C2/m NbAs2(001) on R-3c Ga2O3(01-12); ML-r2SCAN+rVV10 with HSE06 band edges (remark: this method failed a lab check); n-type SBH 0.72 eV
film of tetragonal NiSi3P4(102) on perovskite Ti3AlC(100), coincidence cell 2; ML-r2SCAN+rVV10 (remark: this method failed a lab check); interface separation energy 2.79 J m-2
LaI(SbO4)2 (C2); ML-HSE06; clamped-ion dielectric permittivity ε(∞) 4.03
Rb3F2(BF4) (Cmc2_1); ML-HSE06; estimated bandgap energy 7.59 eV
RbAu(BrO3)4 (Pm); ML-r²SCAN; conduction-band effective mass 8.0 m0
Mn3Re on top of a-SiO2; ML-r²SCAN (remark: a learned potential made the glass; this method failed a lab check); gate electrode EWF 4.19 eV
La(CN2)F (P2_1/m); ML-r²SCAN; static dielectric constant ε0 14.3
magnesium vanadium oxide Mg3V2O8 (Cmce), manganese incorporated on the vanadium sublattice (Mn_V); an ML model of the study of a defect (r2SCAN, against HSE06's band edges) (remark: further charges may be stable); E_f(defect) at EF = (EV + EC)/2 for the most favorable chemical potentials 1.23 eV